Predictions of a model fitted to DFT for known or invented materials

Calculations on a neutral missing gallium atom (v_Ga) in rhombohedral RuMo4Ga24Zn8Mn3 (No. 166) (gallium-rich environment) with ML-r²SCAN yield an E_f of 0.8 eV.
Calculations on a neutral missing lanthanum atom (v_La) in tetragonal Ru2Co4La9Ge (No. 123) (lanthanum-rich environment) with ML-r²SCAN yield an E_f of 1.5 eV.
With ML-r²SCAN, we obtain for a neutral Na vacancy in Na6Ti7O14 (R-3) (Na-rich) an E_f of 0.8 eV.
Calculations on a neutral missing oxygen atom (v_O) in monoclinic PaAlSrO5 (No. 15) (oxygen-rich environment) with ML-r²SCAN yield an E_f of 6.3 eV.
With ML-r²SCAN, we obtain for a neutral O vacancy in PbMg8Cd7O16 (P-1) (O-rich) an E_f of 3.7 eV.
Calculations on a neutral missing titanium atom (v_Ti) in cubic Ti3MgN (No. 221) (titanium-rich environment) with ML-r²SCAN yield an E_f of 2.4 eV.
Calculations on a neutral missing selenium atom (v_Se) in monoclinic TaLiSe3 (No. 5) (selenium-rich environment) with ML-r2SCAN+rVV10 yield an E_f of 2.5 eV.
Calculations on a neutral missing nitrogen atom (v_N) in orthorhombic Bi5Y6N2 (No. 59) (nitrogen-rich environment) with ML-r²SCAN yield an E_f of 3.3 eV.
Calculations on a neutral missing sulfur atom (v_S) in tetragonal BeZn2MgS4 (No. 121) (sulfur-rich environment) with ML-r2SCAN+rVV10 yield an E_f of 4.2 eV.
Calculations on a neutral missing barium atom (v_Ba) in tetragonal SnInZn2Ba (No. 129) (barium-rich environment) with ML-r²SCAN yield an E_f of 3.6 eV.
Calculations on a neutral missing indium atom (v_In) in orthorhombic InAg5Ba6 (No. 71) (indium-rich environment) with ML-r²SCAN yield an E_f of 0.9 eV.
With ML-r2SCAN+U, we obtain for a neutral missing gadolinium atom (v_Gd) in cubic Al4Mn3GdO12 (No. 204) (gadolinium-rich environment) an E_f of 13.3 eV.
Calculations on a neutral missing oxygen atom (v_O) in monoclinic MoAu4O4 (No. 13) (oxygen-rich environment) with ML-r²SCAN yield an E_f of 3.1 eV.
With ML-r2SCAN+rVV10, we obtain for a neutral Se vacancy in ScInSe3 (Cmc21) (Se-rich) an E_f of 2.0 eV.
Calculations on a neutral missing scandium atom (v_Sc) in tetragonal Ga2In4Sc15Y2Ba (No. 107) (scandium-rich environment) with ML-r²SCAN yield an E_f of 0.8 eV.
With ML-r2SCAN+rVV10, we obtain for a neutral missing oxygen atom (v_O) in orthorhombic C17H15ClO2 (No. 25) (oxygen-rich environment) an E_f of 3.1 eV.
With ML-r2SCAN+U, we obtain for a neutral missing oxygen atom (v_O) in Magnéli phase Ti9O17 (oxygen-rich environment) an E_f of 5.4 eV.
Calculations on a neutral missing oxygen atom (v_O) in orthorhombic Cr3LaO6 (No. 63) (oxygen-rich environment) with ML-r²SCAN yield an E_f of 5.3 eV.
With ML-r²SCAN, we obtain for a neutral Sc vacancy in ScNiSi2 (Cmcm) (Sc-rich) an E_f of 3.7 eV.
Calculations on a neutral missing carbon atom (v_C) in tetragonal Ta3HfC4 (No. 139) (carbon-rich environment) with ML-r²SCAN yield an E_f of 0.5 eV.
With ML-r²SCAN, we obtain for a neutral missing gallium atom (v_Ga) in tetragonal GaZn3Sb2 (No. 139) (gallium-rich environment) an E_f of 0.1 eV.
With ML-r²SCAN, we obtain for a neutral missing oxygen atom (v_O) in hexagonal NiSrO3 (No. 194) (oxygen-rich environment) an E_f of 1.4 eV.
Calculations on a neutral missing silver atom (v_Ag) in rhombohedral Fe2LiAgCs4F12 (No. 166) (silver-rich environment) with ML-r2SCAN+U yield an E_f of 1.0 eV.
Calculations on a neutral missing palladium atom (v_Pd) in hexagonal Pd3Pt3BBi2 (No. 189) (palladium-rich environment) with ML-r²SCAN yield an E_f of 0.2 eV.